trigonal O₈SrZn₇ (#156) by ML-r2SCAN -> Tr(κL)/3 of the isotopically pure material at 300 K (BTE, r2SCAN functional) 8 W m-1 K-1
monoclinic Ga₃PdV₁₂ (#8) by ML-r2SCAN -> shear modulus 70 GPa
amorphous Si₀.₃₂B₀.₄₅H₀.₂₃ (density 2.037 g/cm³) by ML-r²SCAN+rVV10 (remark: a learned potential made the glass) -> ΔE_form 0.2 eV/atom
Td-WTe₂–1L-Bi₂Se₃ interface by ML-r²SCAN+rVV10 -> rigid work of separation 0.2 J/m2
monoclinic CdO₃S₃Sn₂Zn (#14) by ML-HSE06 -> estimated E_gap 2.0 eV
AgMg(110)–Si-terminated lanthanum oxyorthosilicate (010) interface by ML-r²SCAN+rVV10 (remark: this method failed a lab check) -> work of separation (WoS) 0.9 J/m2
GeTa2O6 (P-31m) by ML-HSE06 -> estimated E_gap 2.9 eV
monoclinic Ca₂MgS₃ (#12) by ML-r2SCAN -> Tr(κL)/3 of the isotopically pure material at 300 K (BTE, r2SCAN functional) 6 W m-1 K-1
Pb2O3 (P21/c), Br on O's site by ML-r²SCAN with HSE06 band edges (remark: further charges may be stable) -> charge-state transition level (-1/0) referenced to the VBM 1.7 eV
Tl2LiZnAs6 (Fm-3m) by ML-r2SCAN -> free-carrier plasma frequency 4.3 eV
orthorhombic AgAlSeTe (#38) by ML-HSE06 -> estimated E_gap 1.8 eV
orthorhombic phosphorus(010) covered by cubic strontium titanate (100) by ML-r²SCAN+rVV10 with HSE06 band edges -> valence band offset (SrTiO₃ relative to P) -1.9 eV
P63/mmc ZrNi3(10-10) on P63mc BeO(11-20) by ML-r²SCAN+rVV10 (remark: this method failed a lab check) -> work of interfacial separation 1.2 J/m2
Cu3BiS4 (R-3m), neutral S vacancy, S-rich by ML-HSE06+D3 -> formation energy E_f 0.9 eV
cubic Os₃PdTi₄(2 1 1) (#229) by ML-r2SCAN -> surface formation energy 2.7 J/m2
Ti5Zn4Pt15Pb12 (R32) by ML-r2SCAN -> formation energy -0.5 eV/atom
trigonal AgScSe₂(011̄3) (#164), from the bulk band edges by ML-HSE06 -> E_vac − E_VBM 5.7 eV
monoclinic Ga₅MgPtY₃ (#7) by ML-r2SCAN -> free-carrier plasma frequency 3.0 eV
amorphous Ta₂O₅-WO₃-La₂O₃ (42.7 mol% Ta₂O₅ and 9.9 mol% La₂O₃, balance WO₃) by ML-r²SCAN with HSE06's shift (remark: a learned potential made the glass; this method failed a lab check) -> estimated Eg (Tauc) 4.3 eV
cubic Ir (#225), Zr at infinite dilution by ML-r2SCAN -> dissolution energy from the elemental solute -2.3 eV
amorphous Ge₀.₇₇Y₀.₂₃O₁.₅₆N₀.₂₁ by ML-r²SCAN+rVV10 (remark: a learned potential made the glass) -> ΔE_form -2.0 eV/atom
orthorhombic CSV₃(1 3 0) (#63) by ML-r²SCAN+rVV10 -> electron work function 4.2 eV
tetragonal CTe₄Y₅ (#79) by ML-r2SCAN -> electron-phonon resistivity at 300 K 57 μΩ·cm
NaSiO(AsO4) (C2/c), (100) surface by ML-r2SCAN -> surface formation energy 0.6 J/m2